Surrogate-model predictions

A vacant Hf site paired with a Na atom at an interstitial site in polar orthorhombic HfO2 was studied in estimated HSE06 (remark: shallow levels aren't counted), where its +1/0 ionization level above the VBM equals 1.42 eV.